Estimated by a model fitted to DFT

Task: estimate the estimated r2SCAN+rVV10 result for P63/mmc Lu(10-11) on F-43m LuNiSb(110) (remark: this method failed a lab check: work of separation).
Answer: separation work 2.5 J/m²

Task: estimate the estimated r2SCAN+rVV10 result for 1T-PtTe$_2$(0001) with an orthorhombic FeAl$_6$(111) overlayer.
Answer: separation work 0.9 J/m²